Surrogate-model predictions (not simulated directly).

IrO2 on AlGaSb2(001) | ML-r²SCAN | interfacial energy γ: -4.5 J/m²
AlAs/Si0.625Ge0.3125Sn0.0625 heterojunction, (001) orientation, at the in-plane lattice constant of Si0.15625Ge0.84375 | ML-HSE06+SOC (remark: this method failed a lab check) | conduction band discontinuity ΔE_c (positive if higher in Si0.625Ge0.3125Sn0.0625): -0.2 eV